A fitted model's guesses for materials that may not exist (not simulated directly).

Compound & Theory & Remark & Result \\
\hline
Si/CdTe$_{0.0625}$S$_{0.9375}$ heterojunction on a (110) Ge substrate & ML-HSE06 with spin–orbit coupling & this method failed a lab check & hole barrier from Si into CdS$_{0.9375}$Te$_{0.0625}$ 0.92 eV \\
GaAs/InP$_{0.625}$As$_{0.375}$ heterojunction on a (001) InP substrate & ML-HSE06 with spin–orbit coupling & this method failed a lab check & hole barrier from GaAs into InAs$_{0.375}$P$_{0.625}$ 0.35 eV \\